Calculated results with some random noise added

Compound	Space group	Case	Functional	Remark	Result
monoclinic ZrO2	P21/c	nearest-neighbor pair of a Si_Zr substitution and Hf in place of one Zr atom	approximate HSE06	some electrons of Hf_Zr–Si_Zr(-2) may be the host's own	E(-1/-2) − E_VBM 4.33 eV
zinc-blende SiC	-	B_C-V_C pair	approximate HSE06	-	pair binding energy for a Fermi level at the valence band's top 0.35 eV
monoclinic HfO2	-	complex of a C_O substitution and a vacant oxygen site	approximate HSE06	-	transition level below conduction band (-1/-2) 0.56 eV